Approximate values: calculated results with some random noise added.

Going by approximate PBE0, the E(2-/-) - E_VBM for a F monovacancy complexed with substitutional Y on the Ca site (V(F)–Y(Ca)) in fluorite CaF2 (remark: at or just beyond a band edge in HSE06) should be 10.17 eV.
If you need the E(interstitial in Ge interior) − E(main interface site) for F as an interstitial at the interface of Ge on Si(001) (1.69×10¹⁴ per cm²), approximate HSE06 gives about 0.1 eV.
As for As_Si at the a-Ti0.33Si0.67/Si contact (plane 1, site 1, 4 Si neighbours, sample 2), the change in electron Schottky barrier height with approximate r2SCAN (Ansatz, unrelaxed) comes out at -0.28 eV.
For a system consisting of F on O's site next to F on O's site in cubic Sc2O3 (Ia-3), the approximate HSE06 binding energy of the complex (neutral defects, isolated defects minus complex) is 0.22 eV.
The entry for monoclinic TaSe3(001) covered by hexagonal VB2(10-12) records the approximate r2SCAN+rVV10 work per unit area to separate the interface into two free surfaces as about 2.4 J m-2.
Applied to substitutional Pb on the Si site at the GaP/Si(001) interface (areal density 1.69 × 10¹⁴ cm⁻²), approximate r2SCAN gives the energy at the substitutional site in the second Si atomic layer relative to the main interface site as 0.2 eV.
The band offset VBM(ZrO2) − VBM(Ba2HfS4) obtained with approximate r2SCAN+rVV10 with HSE06 band edges for a tetragonal ZrO2(001)/tetragonal Ba2HfS4(001) heterostructure is about -2.0 eV.
According to approximate HSE06, the binding energy of the complex (neutral defects, isolated defects minus complex) for a N monovacancy complexed with an Al monovacancy (V(N)–V(Al)) in wurtzite AlN (P63mc, no. 186) (remark: v_Al can rearrange into a lower defect) equals about 5.6 eV.
For the activation barrier for 3D migration (upper bound) of Ru interstitial migration in bulk 2H-WSe2 (P63/mmc, no. 194, neutral, unpaired electrons: 2), approximate r2SCAN yields 2.53 eV.
The approximate r2SCAN data give the E(interstitial at interface) − E(main interface site) for the AlAs/GaAs(001) heterojunction with an interfacial Cl interstitial (areal density 1.56 × 10¹⁴ cm⁻²) as 0.04 eV.
If you need the metastable E(0/+) - E_VBM for substitutional Ge on the Al site complexed with substitutional Ge on the Al site (Ge(Al)–Ge(Al)) in w-AlN, approximate HSE06 gives 3.68 eV.
The approximate r2SCAN+rVV10 with HSE06 band edges prediction for the band offset VBM(PbI2) − VBM(WSSe) of a WSSe/PbI2 heterobilayer (remark: this method failed a lab check: barrier for holes) is -1.48 eV.
Evaluating the E(0/+) - E_VBM for substitutional Zn on the Sn site complexed with substitutional Ta on the Sn site (Zn(Sn)–Ta(Sn)) in tetragonal rutile SnO2 with approximate HSE06 gives 0.5 eV.
For the work per unit area to separate the interface into two free surfaces of monoclinic Bi2In4S9(101) covered by trigonal HfTe2(0001) (remark: this method failed a lab check: work of separation), approximate r2SCAN+rVV10 yields 0.60 J m-2.
